Output of a DFT surrogate for possibly hypothetical materials (not calculations):

According to ML-HSE06, SnGeClF₃ (#39) has a predicted band gap of 4.51 eV.
According to ML-HSE06, Na₃LiHf₂Te₆ (#8) has a predicted band gap of 1.26 eV.
At the ML-GW (G₀W₀@HSE06) level, Na₂Bi₂SeSCl₄ (#63) shows a predicted band gap of 2.30 eV.
According to ML-HSE06, Ba₆BiSc(BO₃)₆ (#148) has a predicted band gap of 5.28 eV.
At the ML-HSE06 level, BaSn₄S₅ (#12) shows a predicted band gap of 0.77 eV.
At the ML-HSE06 level, Sr₃Ca₃Sb₂N₂ (#62) shows a predicted band gap of 1.36 eV.
According to ML-HSE06, KBiW₂O₈ (#147) has a predicted band gap of 4.78 eV.
According to ML-HSE06, Na₇Al₂CuNi₃S₁₀ (#159) has a predicted band gap of 2.23 eV.